ML-r2SCAN predicts that rhombohedral In$_{9}$Mg$_{3}$La$_{8}$Ca$_{3}$Si$_{4}$ in R$\bar{3}$m has a permittivity at 633 nm (ε2) of 24.5.
ML-r2SCAN+U predicts that orthorhombic MnCrOF$_{4}$ in Pca2$_{1}$ has an elastic constant (C12) of 69 GPa.